Task: estimate the ML-r2SCAN+rVV10 result for Ca6PtS5 in C2/m, monoclinic (evaluated at temperature T = 300 K).
Answer: isotopically pure κph 7.9 W/m-K